Estimates, from a fitted model

Columns: ML-estimated thermal conductivity [W/m·K]; ML-estimated bulk modulus [gigapascals]; ML-estimated Debye temperature θ_D [K]; ML-estimated volume per atom [Å³]
MgGeSb$_2$ | 6.5, 49.0, 230, 30
SrNbO$_2$ | 12.0, 154, 460, 13.2
Ca4Ni2Sb3As | 14.4, 55, 270, 24
CsPb$_2$I$_5$ | 0.313, 10.5, 96, 43
InPtTe (Pbca, #61) | 2.97, 95, 230, 23
SbNdIr | 5.9, 122, 230, 22
IrAsS (Pbca, #61) | 16.4, 183, 390, 16.1
Sb$_2$Ag (P2$_1$/c, #14) | 15.8, 59, 180, 25
ErHf$_3$OF$_{13}$ | 1.81, 91, 340, 13.5
P$_{0.46}$As$_{0.54}$ | 11.8, 30.8, 260, 21
Cs$_3$CuTe$_3$ | 0.449, 13.6, 120, 43
Pb$_{0.8}$Sr$_{0.2}$S | 0.93, 52, 210, 26
KEuHf$_2$S$_6$ | 1.53, 44.1, 220, 24
SiAg$_3$Se$_7$ | 0.331, 33.5, 170, 24
AuGe$_2$ | 18.4, 94, 240, 19.2
CaBiGaAl$_2$O$_7$ | 2.07, 92, 400, 13.8